Cd(10-10) on CuNbO$_{3}$(021) / ML-r²SCAN+rVV10 with HSE06 band edges (remark: this method failed a lab check) / E$_{c}$ − E$_{F}$ at the interface: 0.27 eV
AlV$_{5}$(AsO$_{4}$)$_{6}$ (Cmm2) / ML-hybrid DFT (HSE06) / estimated VBM–CBM gap: 2.61 eV